Compound & Space group & System & Functional & Remark & Result \\
\hline
Y₃Ta₂ZnCo₂Ru & Cm, no. 8 & neutral vacancy on the Co sublattice, μ_Co at the Co-rich limit & ML-DFT-r2SCAN & - & E_form 1.39 eV \\
PtSi3P2 & P1 & N on P's site, in the growth that favours it most & ML-r2SCAN with HSE06 band edges & further charges may be stable & formation energy (EF = Eg/2) 1.97 eV \\
P-3m1 SiTe2(0001) on R-3c FeBO3(10-14) & - & - & ML-r2SCAN+rVV10 with HSE06 band edges & this method failed a lab check & barrier height ΦBn 1.00 eV \\
TeO(SeO₄) & P-1, no. 2 & - & ML-DFT-r2SCAN & without LO-TO splitting & highest-frequency Γ mode without LO–TO splitting 924 cm^-1 \\